Estimates, from a fitted model

Each compound, then its ML-estimated highest phonon frequency [cm-1]
Mn3Rh0.95Ir0.05 = 271
tetragonal RbGa(NH2)4 (P4/n, no. 85) = 3313
ZnFe2C6 = 1304
cubic Tm0.9216Ho0.0384Te (Fm-3m, no. 225) = 161
In3NP2 = 471
vanadium digermanide (VGe2) = 288
K3Fe5O9 = 743
KNd6ReO13 = 744
rubidium hexabromoplatinate (Rb2PtBr6) = 238
Cu3O4 = 627
LaC6 = 1626
CoMnO5P = 1157
Ta2W2Se11 = 315
Rb2PtO2 = 518
Na4CdP2 = 338
YAl3Dy4O12 = 790
KAgSe2 = 213
RbCuS5 = 495
H2Na3O19Rh3Si6 = 1506
Sm1.8Nd1.2WO6Cl3 = 771
CoP5HO14 = 1821
Tl2Zn3Te4 = 196
Li2.16Mn3Ni0.84O8 = 646
CeCuAs2 = 206
cubic AgS2 (Pa-3, no. 205) = 486
Cmc21 BaZn0.0712Fe0.8188F4 = 516
BaW2SeO9 = 1029
C4N5 = 2444
NdAs2Pd2 = 246
C0.92NClO0.08 = 2299
NdRh3Sn = 243
Ba2Ni3TeO8 = 707